| crystal | space group | case | functional | remark | result |
|---|---|---|---|---|---|
| GaAlAs2 | R3m | neutral As vacancy, μ_As at the As-rich limit | ML-r2SCAN+rVV10 | - | formation energy 4.1 eV |
| amorphous Ge54Sr46 oxide | - | - | ML-r2SCAN | a learned potential made the glass | estimated gap with tail states 3.6 eV |
| Ca4BaO5 | P1 | - | ML-r2SCAN | - | bulk modulus 95 GPa |
| Cs3AuI2 | P4/mmm | - | ML-HSE06 | - | estimated band gap 3.3 eV |
| BaCaN (0001) surface | R-3m | - | ML-r2SCAN+rVV10 | - | surface energy 0.4 J/m2 |
| Zr6CuRh2 (001) surface | I4/mmm | - | ML-r2SCAN | - | work function 4.2 eV |
| K2LiLa(BO3)2 (001) surface | P21/c | - | ML-r2SCAN | - | surface energy 0.6 J/m2 |
| LaAl3Ge3 | R-3 | - | ML-r2SCAN+rVV10 | - | formation energy -0.4 eV/atom |